These calculated values have been blurred a little, so none is exact

1. o-HfO2 [Pca2_1, no. 29], (V_O–V_O) defect complex: approximate HSE06 E(4+/2+) - E_VBM 4.01 eV
2. cubic MgO (magnesium oxide) [Fm-3m, no. 225], (Ga_Mg–V_O) defect complex: approximate HSE06 pair binding energy (positive means attraction) for Ga_Mg^• + V_O^•• → (Ga_Mg-V_O)^••• -0.87 eV
3. h-BN [P6_3/mmc, no. 194], (B_N–B_N) defect complex: approximate HSE06 E(-/2-) - E_VBM 4.9 eV
4. tetragonal HfSiO4 [I4_1/amd, no. 141], (P_Si–Ti_Hf) defect complex: approximate HSE06 (remark: P_Si–Ti_Hf(-5) may not be converged; some electrons of P_Si(-5) may be the host's own; P_Si(-5) may not be converged) pair binding energy (positive means attraction) for n-type limit, EF = Ec -1.43 eV
5. cubic GaAs, (C_As–Cu_Ga) defect complex: approximate HSE06 (remark: C_As–Cu_Ga(0) may not be converged) pair binding energy (positive means attraction) for neutral pair from neutral constituents 0.16 eV
6. diamond cubic Si, (C_Si–C_Si) defect complex: approximate HSE06 E(-/2-) - E_VBM 0.8 eV
7. diamond-cubic Ge, (Ga_Ge–Ga_Ge) defect complex: approximate HSE06 (remark: Ga_Ge–Ga_Ge(0) may not be converged; Ga_Ge–Ga_Ge(-1) may not be converged) E(0/-) - E_VBM 0.44 eV
8. 4H-SiC [P6_3mc, no. 186], (S_C–V_C) defect complex: approximate HSE06 pair binding energy (positive means attraction) for S_C^•• + V_C^• → (S_C-V_C)^••• -0.45 eV